Properties predicted by machine learning for possibly hypothetical materials (not simulated directly):

We ran ML-r²SCAN+rVV10 with HSE06 band edges on a Cd(0001) coating on AlN(11$\bar{2}$0) and found that its n-type Schottky barrier is 2.7 eV. We ran ML-HSE06+D3 on Mg$_{3}$ZnO$_{3}$(OH)F [No. 164] and found that its E$_{f}$ is -2.5 eV/atom. When the (010) Fe$_{8}$Ti$_{3}$O$_{18}$ surface [No. 8] is calculated with ML-r²SCAN+U, the surface energy σ is 1.2 J/m^2. When the junction between Al$_{0.9375}$Ga$_{0.0625}$As and In$_{0.5625}$Al$_{0.4375}$P, strained to AlAs$_{0.75}$Sb$_{0.25}$ (001) is calculated with ML-HSE06 + SOC (remark: this method failed a lab check), the barrier height for holes going from Al$_{0.9375}$Ga$_{0.0625}$As to In$_{0.5625}$Al$_{0.4375}$P is 0.2 eV. We ran ML-r²SCAN+rVV10 on CaHg$_{3}$Se$_{4}$ [No. 215] and found that its predicted band gap E$_{g}$ is 0.4 eV. We ran ML-HSE06 on C on As's site in ZnAlAsS [R3m] (remark: further charges may be stable) and found that its transition level ε(0/-) measured from the VBM is 0.0 eV. When NiInGe [No. 11] is calculated with ML-r²SCAN, from the Fermi surface, the ⟨ħω_p⟩ is 5.7 eV. We ran ML-r²SCAN on Ag$_{5}$Au$_{6}$In [No. 71] and found that its room-temperature resistivity is 5 μΩ·cm.